# ML estimates for possibly hypothetical materials

NaCuMgSnSe4 (space group I-4), Nb at the Sn position
functional: ML-r²SCAN+rVV10 with HSE06 band edges
remark: further charges may be stable
transition level below conduction band (+1/0): 0.67 eV

Zn3GaSiSbPt6 (space group P4/mmm)
functional: ML-DFT-r2SCAN
resistivity times mean free path along worst axis: 19.0 ×10⁻¹⁶ Ω m²

(100) NiPtTe surface (space group Pnma)
functional: ML-DFT-r2SCAN
tensile surface stress averaged over directions: 0.89 N/m

BaIr2GeB (space group I4mm)
functional: ML-DFT-r2SCAN
resistivity times mean free path along best axis: 17.3 ×10⁻¹⁶ Ω m²

Na2CeSnSe4 (space group P2/m)
functional: ML-r²SCAN+rVV10
reflectance (450 nm): 25.7 %

AuAsS4 (space group Pnma)
functional: ML-DFT-r2SCAN
r2SCAN gap without the coupling: 1.23 eV

Ca2NbN3 (space group C2/c)
functional: ML-DFT-r2SCAN
highest polar longitudinal frequency: 818 cm-1

Ca8Pd2Au3 (space group Cmmm)
functional: ML-DFT-r2SCAN
permittivity at 633 nm (ε2): 8.9